Output of a DFT surrogate for materials that may not exist (not calculations)

## SmHfZr4SiNbO16 (P1)
ML-r²SCAN results
κL (avg., isotopically pure, 300 K, r2SCAN-BTE): 1.94 W m-1 K-1